Output of a DFT surrogate for real and hypothetical materials (not calculations):

Crystal	Symmetry	Functional	Remark	Result
Sr in Ag at 550 K	-	ML-r2SCAN meta-GGA	-	segregation free energy at grain boundaries (ΔF_seg) -0.9 eV
1L SnS/ZrC(100)	-	ML-r²SCAN+rVV10 with HSE06 band edges	this method failed a lab check	barrier height Φ_Bn 1.2 eV
Zn0.125Cd0.1875Mg0.6875S/AlAs, strained to MgS (001)	-	ML-HSE06+SOC	this method failed a lab check	barrier height for electrons going from the first layer to the second layer 0.1 eV
MgFe2Ni7PO13	Cc, no. 9	ML-r²SCAN+U and HSE06	-	ε_∞ 4.8